Machine-learning estimates for materials that may not exist (not simulated directly)

With ML-r2SCAN with spin–orbit coupling, we obtain for C8H11Cl2N3O4 (P-1) a VB spin-splitting coefficient α of 0.0000 eV Å.
With ML-DFT (r2SCAN), we obtain for Mg2Ti3Ga3Ni8Bi (P4/mbm) a cohesive energy E_c of 4.24 eV per atom.
With ML-r2SCAN shifted to the HSE06 gap, we obtain for RbLiSO4 (lithium rubidium sulfate) (P31c) an ideal solar cell efficiency η (thickness L = 0.5 μm, direct absorption) of 0.0 %.
With ML-DFT (r2SCAN), we obtain for Mg12NiSn3 (P4/mmm) a maximum Drude plasma frequency of 5.39 eV.
With ML-DFT (r2SCAN), we obtain for NaYHfS4 (C2) an estimated min. direct gap of 2.23 eV.
With ML-DFT (r2SCAN), we obtain for MgAuAg4 (Cmcm) an elastic stiffness C44 of 36.7 GPa.
With ML-hybrid DFT (HSE06), we obtain for Be5S3Se2 (I-4m2) an index of refraction of 2.28.
With ML-hybrid DFT (HSE06), we obtain for LaMoO4Br(130) (P-1) (from the bulk band edges) an EA of 4.49 eV.
Calculations on La3RhS2 (I4/mmm) with ML-r2SCAN+rVV10 yield a ħω of the lowest plasmon of 11.2 eV.
With ML-DFT (r2SCAN), we obtain for Sr3Y2Si3 (P21/c) a mean sound velocity v_m of 2.96 km/s.
With ML-DFT (r2SCAN), we obtain for K2TlTe3O12 (R-3m) a light transmittance τ_v of a 10 nm layer of 97 %.
With ML-DFT (r2SCAN), we obtain for CuFeGa (P-62m) an E_coh with spin-orbit coupling of 3.80 eV per atom.